Compound	Symmetry	Case	Functional	Remark	Result
HgCd₂Te₃	Cmc2₁, No. 36	-	ML-r2SCAN and r2SCAN+rVV10	-	static permittivity 13.0
cubic CoAl(110) on half-Heusler NbFeSb(110)	-	-	ML-r2SCAN+rVV10	this method failed a lab check	work of separation 3.95 J/m²
crystalline AgTi on Al₂O₃	-	-	ML-r²SCAN	a learned potential made the glass; this method failed a lab check	effective work function 3.82 eV
In₆Ca₃Zr₆P₁₃	Amm2, No. 38	-	ML-PBEsol	-	shear modulus 45.9 GPa
ZrSnN₂	I4̄2d, No. 122	V_N×, N-rich regime	ML-r²SCAN	-	defect formation energy 1.95 eV
Co₃Ni₂Al₅(112̄0) surface	R3̄m, No. 166	-	ML-RPBE	-	adsorption energy of CO by RPBE -1.58 eV
a-Ge-Se-Te-Ga (17 at.% Se, 14 at.% Te and 9 at.% Ga, balance Ge)	-	-	ML-r2SCAN+rVV10	a learned potential made the glass	formation energy 0.00 eV/atom
ScGe₂SbO₈	Immm, No. 71	-	ML-PBE0	-	static permittivity 14.8
Mn₈Ag₂W₂O₂₁(103) surface	I4mm, No. 107	-	ML-RPBE	-	adsorption energy of CO by RPBE -0.69 eV
Bi	R3̄m, No. 166	dilute limit of Ni doping	ML-r2SCAN+rVV10	-	heat of solution from its element 1.80 eV
zinc-blende ZnTe(110) contacted by CsCl-type ThTe(100)	-	-	ML-r2SCAN+rVV10 with HSE06 band edges	this method failed a lab check	electron barrier 0.83 eV
Rh₃Ga₂Al	P4/mmm, No. 123	-	ML-r²SCAN	-	energy of formation -0.88 eV/atom
crystalline HfTaN₂ on HfO₂, with 2 interfacial O atoms per nm²	-	-	ML-r²SCAN	a learned potential made the glass	unrelaxed work of separation 3.08 J/m²
La₃Cd on HfO₂	-	-	ML-r²SCAN	a learned potential made the glass	unrelaxed work of separation 2.98 J/m²
Fm-3m VN(100) on Pnma MoO3(100)	-	-	ML-r2SCAN+rVV10	this method failed a lab check	work of separation 1.13 J/m²
RhPd2Sn2	Cmc21	-	ML-r²SCAN	-	predicted band gap 0.00 eV
1L HfS₂ on a Pb(111) electrode	-	-	ML-r2SCAN+rVV10 with HSE06 band edges	this method failed a lab check	electron barrier 0.25 eV
TmRb₂InO₄	Pca2₁, No. 29	-	ML-r²SCAN	-	hole mass 3.9 m_e
Cr₂Ag₂Sn₂OsSe₁₀	Cmc2₁, No. 36	-	ML-HSE06	-	predicted band gap 0.31 eV
Lu₃ScO₆	R3̄, No. 148	Luᵢ	ML-HSE06	further charges may be stable	transition level above valence band (+1/0) 5.53 eV
rhombohedral MoS₂(0001) contacted by MAX-phase Zr₂InN(0001)	-	-	ML-r2SCAN+rVV10 with HSE06 band edges	this method failed a lab check	electron barrier 0.60 eV
P63/mmc Dy(10-10) on P4/nmm LaOCl(001)	-	-	ML-r2SCAN+rVV10 with HSE06 band edges	this method failed a lab check; 4f levels left out	electron barrier 0.76 eV
amorphous Hf78Cr22 oxide	-	-	ML-r2SCAN+rVV10	a learned potential made the glass	formation energy -3.35 eV/atom
amorphous Na35Si35B30 oxide	-	-	ML-r2SCAN+rVV10	a learned potential made the glass	Young's modulus 41.3 GPa
Ag₂CuPuO₆	C2/m, No. 12	-	ML-r²SCAN	-	bulk modulus 72 GPa
LaH₃(101̄0) surface	P3̄c1, No. 165	-	ML-r²SCAN	-	surface energy 0.87 J/m2
I4/mcm Ir3Si(101) on P63/mmc InSe(0001)	-	-	ML-r2SCAN+rVV10 with HSE06 band edges	this method failed a lab check	electron barrier 0.08 eV
β-Ga₂O₃(010) contacted by Nb₃Sb	-	-	ML-r²SCAN	-	interface energy 0.55 J/m²
Cs2Cd2Po2S	C2/m	(110) surface	ML-r2SCAN+rVV10	-	ionization energy 4.01 eV
Ir	Fm3̄m, No. 225	dilute limit of V doping	ML-r²SCAN	-	heat of solution from its element -2.01 eV
Zn₂Si₂AsP₃	C2, No. 5	Hᵢ, at the allowed chemical potentials that minimize its formation energy	ML-r2SCAN with HSE06 band edges	further charges may be stable	formation energy with Fermi level in mid gap 1.74 eV
Pd(111) on MgF₂(101)	-	-	ML-r2SCAN+rVV10	this method failed a lab check	work of separation 0.59 J/m²